1. MgCo6Ge6 [P6/mmm]: ML-r2SCAN meta-GGA plasma frequency 3.32 eV
2. Ta7BiO19 [P-6c2]: ML-r2SCAN+rVV10 bulk modulus 190 GPa
3. Au4Ni3 [C2/m]: ML-r2SCAN, from the Fermi surface mean plasma frequency 4.60 eV
4. TaSrO3(210) slab [Pm-3m]: ML-r2SCAN meta-GGA work function 2.65 eV
5. SnCrCa2N3 [P4/nmm]: ML-r2SCAN meta-GGA estimated band gap 0.00 eV
6. amorphous Si48B42P10 oxide: ML-r2SCAN+rVV10 (remark: a learned potential made the glass) density 2.10 g/cm³
7. Ca3Si8P14 [P2_1/c], C substituting for P (C_P): ML-r2SCAN with HSE06 band edges (remark: further charges may be stable) transition level above valence band (0/-1) 0.07 eV
8. CaMg3O4 [Cm], interstitial Ca: ML-HSE06 hybrid DFT (remark: further charges may be stable) transition level above valence band (+1/0) 4.80 eV
9. CsOF [I4mm]: ML-r2SCAN+rVV10 bulk modulus 24.4 GPa
10. amorphous Sn12Se88: ML-r2SCAN meta-GGA (remark: a learned potential made the glass) static dielectric constant 9.6
11. AgC4N3 [Ima2], (010) surface: ML-RPBE adsorption energy of N by RPBE 2.49 eV
12. Al3Sb17 [Cm]: ML-r2SCAN+rVV10 bulk modulus 33.7 GPa
13. amorphous Ag16Se56Te28: ML-r2SCAN+rVV10 (remark: a learned potential made the glass) Young's modulus 23.8 GPa
14. ZnLiSiF7 [Pm-3m]: ML-r2SCAN meta-GGA electronic permittivity 2.02
15. SrLa4Pt4 [P21/c]: ML-r2SCAN meta-GGA formation energy -1.11 eV per atom
16. Ga7O23P5 [C2]: ML-r2SCAN meta-GGA (remark: without LO-TO splitting) highest zone-center phonon frequency 1213 cm⁻¹
17. InGaP (25% In)/HgMgS (12.5% Hg) heterostructure, (110) orientation, at the in-plane lattice constant of Hg0.3125Mg0.6875S: ML-HSE06 with spin–orbit coupling (remark: this method failed a lab check) electron barrier from the first layer into the second 0.00 eV
18. Cs5Rb3F8 [Pnnm]: ML-r2SCAN meta-GGA estimated band gap 6.01 eV
19. SnMnF4(10-10) slab [P321]: ML-r2SCAN+U surface energy 0.30 J/m²
20. NbPtFeS6 [I-4m2]: ML-r2SCAN+U and HSE06 electronic permittivity 13.1
21. amorphous Si0.61Sn0.39O1.333N0.444: ML-r2SCAN+rVV10 (remark: a learned potential made the glass) Young's modulus 99 GPa
22. Al2LiPS2 [Pnnm], P-on-Al antisite defect (P_Al), Δμ at the growth limit of lowest defect ΔHf: ML-r2SCAN with HSE06 band edges (remark: further charges may be stable) formation energy with Fermi level in mid gap 1.81 eV
23. ZnSrS2 [P2_1/c], S vacancy (V_S): ML-DD-RSH-CAM (remark: further charges may be stable) transition level above valence band (+1/0) 2.30 eV
24. ordered CaMg0.5Zn2.5(010) slab [Cmcm]: ML-r2SCAN+rVV10 work function 3.26 eV